Machine-learning estimates, not calculations

Q: What does ML-predicted r2SCAN+rVV10 give for Pm-3m TmAu(110) on Pm-3m YPt3(111)?
A: The work of separation is 3.34 J/m².

Q: What does ML-predicted r2SCAN+rVV10 give for Pd(001) on N-ended TaN(11−21) (ε-TaN structure) (remark: this method has passed no lab check, and failed one on pairs that react)?
A: The work of separation is 3.31 J/m².

Task: estimate the ML-predicted r2SCAN+rVV10 result for tetragonal MnPd(110)/tetragonal BaTiO3(210) (remark: this method failed a lab check: work of separation).
Answer: work of separation 1.58 J/m²

Task: estimate the ML-predicted r2SCAN+rVV10 result for cubic YPd3(111)/cubic Li(111).
Answer: work of separation 1.97 J/m²

Q: What does ML-predicted r2SCAN+rVV10 give for tetragonal CuAlTe2(103)/hexagonal MoTe2(0001)?
A: The work of separation is 0.2 J/m².

Q: What does ML-predicted r2SCAN+rVV10 give for Fm-3m Au(100) on Pm-3m TbHg(110)?
A: The work of separation is 2.75 J/m².

Task: estimate the ML-predicted r2SCAN+rVV10 result for cubic CoSi2(111)/orthorhombic SrZnO2(101) (remark: this method failed a lab check: work of separation).
Answer: work of separation 1.29 J/m²

Q: What does ML-predicted r2SCAN+rVV10 give for tetragonal CdAs2(100)/orthorhombic SrSi6N8(010)?
A: The work of separation is 1.19 J/m².

Task: estimate the ML-predicted r2SCAN+rVV10 result for hexagonal Mo2GaC(10-10)/cubic FeRh(110).
Answer: work of separation 3.02 J/m²

Task: estimate the ML-predicted r2SCAN+rVV10 result for cubic Au(110)/monoclinic XeF4(10-2) (remark: this method failed a lab check: work of separation).
Answer: work of separation 0.96 J/m²

Task: estimate the ML-predicted r2SCAN+rVV10 result for the orthorhombic perovskite-structured LaInO3(100)/W(110) interface (remark: this method failed a lab check: a work of adhesion's change between two substrates).
Answer: work of separation 2.72 J/m²

Task: estimate the ML-predicted r2SCAN+rVV10 result for hexagonal Y5Si3(0001)/cubic FeNi3(111).
Answer: work of separation 3.28 J/m²

Task: estimate the ML-predicted r2SCAN+rVV10 result for monoclinic TaAs2(10-1)/tetragonal InBi(001).
Answer: work of separation 0.62 J/m²

Q: What does ML-predicted r2SCAN+rVV10 give for cubic Pt(110)/trigonal Sc2C(0001)?
A: The work of separation is 5.17 J/m².

Task: estimate the ML-predicted r2SCAN+rVV10 result for Fm-3m Pd(110) on Pnma Sb2S3(100) (remark: this method failed a lab check: work of separation).
Answer: work of separation 2.16 J/m²

Task: estimate the ML-predicted r2SCAN+rVV10 result for cubic Al(100)/cubic LiZnP(110) (remark: this method failed a lab check: work of separation).
Answer: work of separation 0.98 J/m²